Surrogate-model predictions

Calculations on the Y(0001)/ScB2(10−11) (aluminium diboride type) interface with ML-r2SCAN+rVV10 (remark: this method has passed no lab check, and failed one on pairs that react) yield an ideal work of separation of 2.68 J/m².

Calculations on Pnma Sr2Sn(101) on Pnma GeS(100) with ML-r2SCAN+rVV10 yield an ideal work of separation of 1.04 J/m².

Calculations on the Y(0001)/Mo2N(100) (anti-anatase type) interface with ML-r2SCAN+rVV10 (remark: this method has passed no lab check, and failed one on pairs that react) yield an ideal work of separation of 2.91 J/m².

With ML-r2SCAN+rVV10, we obtain for the TiW(110) [Fd-3m] [bcc (110)]/CrSi2(10-10) [P6222] interface (remark: this method failed a lab check: work of separation) an ideal work of separation of 4.67 J/m².

Calculations on the BaNbO3(100) [Pm-3m]/Pb2OClF(010) [Cmme] interface with ML-r2SCAN+rVV10 (remark: this method failed a lab check: work of separation) yield an ideal work of separation of 0.72 J/m².

With ML-r2SCAN+rVV10, we obtain for the TaN(10-10) [P-62m]/Ta6S(10-1) [C2/c] interface an ideal work of separation of 3.99 J/m².

With ML-r2SCAN+rVV10, we obtain for the Pt3Sn(111)/Ta2C(0001) (anti-CdI2 type) interface (remark: this method has passed no lab check, and failed one on pairs that react) an ideal work of separation of 4.91 J/m².

With ML-r2SCAN+rVV10, we obtain for the Ce(001)/CaMoO4(001) (scheelite type) interface (remark: this method failed a lab check: a work of adhesion's change between two substrates) an ideal work of separation of 2.15 J/m².

With ML-r2SCAN+rVV10, we obtain for Fd-3m LiGa(110) on P63/mmc Co(0001) an ideal work of separation of 2.89 J/m².

Calculations on the Mg(10-10) [P63/mmc]/Ba4Sb2O(101) [I4/mmm] interface with ML-r2SCAN+rVV10 (remark: this method failed a lab check: work of separation) yield an ideal work of separation of 0.78 J/m².

Calculations on I41/amd YSi2(103) on P4/mmm TiAl(101) with ML-r2SCAN+rVV10 yield an ideal work of separation of 2.44 J/m².

With ML-r2SCAN+rVV10, we obtain for the Os(0001)/TiSi2(111) (C49 structure) interface (remark: this method has passed no lab check, and failed one on pairs that react) an ideal work of separation of 4.14 J/m².

With ML-r2SCAN+rVV10, we obtain for the LaPt2(110) [Fd-3m]/Ca3WO6(010) [P21/c] interface (remark: this method failed a lab check: work of separation) an ideal work of separation of 2.21 J/m².

With ML-r2SCAN+rVV10, we obtain for the Co(0001) [P63/mmc]/LaPb3(100) [Pm-3m] interface an ideal work of separation of 2.53 J/m².

With ML-r2SCAN+rVV10, we obtain for F-43m GaN(100) on F-43m AlSb(110) an ideal work of separation of 2.8 J/m².

Calculations on P42/mnm RuO2(100) on I4/mmm TiAl3(112) with ML-r2SCAN+rVV10 yield an ideal work of separation of 4.43 J/m².

With ML-r2SCAN+rVV10, we obtain for the NiAl(111) [Pm-3m]/Dy(0001) [P63/mmc] interface an ideal work of separation of 3.42 J/m².

Calculations on the Nb3Pt(110) [Pm-3n]/Ba2ZnBi2(110) [Ibam] interface with ML-r2SCAN+rVV10 (remark: this method failed a lab check: work of separation) yield an ideal work of separation of 1.58 J/m².

Calculations on the Cu2GeS3(010) [Cc]/Cu2WS4(001) [I-42m] interface with ML-r2SCAN+rVV10 yield an ideal work of separation of 0.24 J/m².

Calculations on the Ni2Ge(001) [Pnma]/BaAg5(0001) [P6/mmm] interface with ML-r2SCAN+rVV10 yield an ideal work of separation of 2.44 J/m².

With ML-r2SCAN+rVV10, we obtain for the Au(110) [Fm-3m]/CaCN2(11-20) [R-3m] interface (remark: this method failed a lab check: work of separation) an ideal work of separation of 0.84 J/m².

Calculations on Fd-3m Bi2Ir2O7(111) on P63mc Ru7B3(0001) with ML-r2SCAN+rVV10 yield an ideal work of separation of 3.48 J/m².

With ML-r2SCAN+rVV10, we obtain for the V2AlC(0001) [P63/mmc]/LaCu2(0001) [P6/mmm] interface an ideal work of separation of 3.78 J/m².

With ML-r2SCAN+rVV10, we obtain for the HoTl(111) [Pm-3m]/Ti(10-10) [P63/mmc] interface an ideal work of separation of 2.95 J/m².